# Properties predicted by machine learning (not first-principles results)

K3HSe in Pm-3m
functional: ML-r²SCAN
enthalpy of formation: -0.9 eV per atom

ZrHf2N in P6_3/mmc, (0001) surface
functional: ML-r²SCAN
work function φ: 4.5 eV

NdIr2 in Fd-3m, (110) surface
functional: ML-GGA-PBEsol
surface energy: 2.2 J/m2

BiHf7Si7BO32 in P-42m
functional: ML-r2SCAN+rVV10
bulk modulus: 231 GPa

Cs4SrH4S in I4/m, (210) surface
functional: ML-r2SCAN+rVV10
ionisation energy: 3.4 eV

TiOsSb in I4/mmm
functional: ML-r²SCAN
plasma frequency: 3.0 eV

Ga3B19N16 in P-3m1, (0001) surface
functional: ML-r²SCAN
meta-GGA (r2SCAN) adsorption energy for *H: 0.6 eV

WMoS3Se in P3m1, 300 K
functional: ML-r2SCAN+rVV10
lattice thermal conductivity without isotope scattering: 85 W m-1 K-1

SrHfO3/LaScO3 heterojunction (substrate: PbHf0.75Ti0.25O3(001))
functional: an ML model of a dielectric-dependent hybrid with spin–orbit coupling
remark: this method failed a lab check
conduction band offset of LaScO3 with respect to SrHfO3: 0.2 eV

Gd3Hf4Ta4BiO24 in C2
functional: ML-r²SCAN
electron effective mass m*: 6 mₑ

GdFeCoSi2 in I-4m2, (001) surface
functional: ML-r²SCAN
surface energy: 1.8 J/m2

PaPSe4 in C2/m, at 300 K
functional: ML-r2SCAN+rVV10
lattice thermal conductivity without isotope scattering: 2.2 W m-1 K-1

LiCa3OsO6 in R-3c, temperature: 300
functional: ML-r²SCAN
Tr(κ_L)/3 of the isotopically pure material at room temperature (BTE, r2SCAN functional): 3.0 W m-1 K-1

Ge3SiO8 in P3_221, substitutional nitrogen on the oxygen site, optimal growth conditions for forming the defect
functional: ML-r2SCAN with HSE06 band edges
remark: further charges may be stable
energy of defect formation with the Fermi level at the gap centre: 3.1 eV

non-crystalline Al32.6Hf3.9Zr2.3O61.2
functional: ML-r2SCAN+rVV10
remark: a learned potential made the glass
formation energy: -3.3 eV per atom

La4Zr3Te3Ir10 in P2/c
functional: ML-r2SCAN+rVV10
shear modulus G: 52 GPa